Surrogate-model predictions

ML-r2SCAN+rVV10 gives face-centered cubic Au(110) on a rhombohedral NiS(02-21) substrate a work of separation of 1.45 J/m².
ML-r2SCAN+rVV10 predicts that a Ca(111) coating on CuAl2-type Ni2B(101) (remark: this method has passed no lab check, and failed one on pairs that react) has a work of separation of 2.89 J/m².
ML-r2SCAN+rVV10 predicts that orthorhombic perovskite SrNbO3(010) on a cubic Pd3Sn(100) substrate has a work of separation of 2.76 J/m².
ML-r2SCAN+rVV10 gives cubic YZn(100) on a FeSi-type PdGa(111) substrate a work of separation of 3.59 J/m².
ML-r2SCAN+rVV10 gives hexagonal NbSe2(0001) on a D019 Ti3Al(0001) substrate a work of separation of 2.74 J/m².
ML-r2SCAN+rVV10 predicts that B1 NdSb(100) on a rhombohedral MgPSe3(0001) substrate (remark: this method failed a lab check: work of separation) has a work of separation of 0.51 J/m².
ML-r2SCAN+rVV10 predicts that orthorhombic Ir2Si(010) on an orthorhombic Ti6Ge5(010) substrate has a work of separation of 3.87 J/m².
ML-r2SCAN+rVV10 gives B1 CdO(100) on an enargite-type Cu3PSe4(010) substrate a work of separation of 0.55 J/m².
ML-r2SCAN+rVV10 predicts that Pm-3m ScAl3(100) on P4/mmm TaRu(101) has a work of separation of 3.71 J/m².
ML-r2SCAN+rVV10 predicts that orthorhombic NiSi(001) on a Fe2P-type Pd2Si(10-10) substrate has a work of separation of 3.11 J/m².
ML-r2SCAN+rVV10 gives full-Heusler Co2MnAl(110) on a cubic SrPd2(100) substrate a work of separation of 2.8 J/m².
ML-r2SCAN+rVV10 predicts that Chevrel-phase Mo3Te4(11-20) on a tetragonal AgInS2(110) substrate (remark: this method failed a lab check: work of separation) has a work of separation of 0.47 J/m².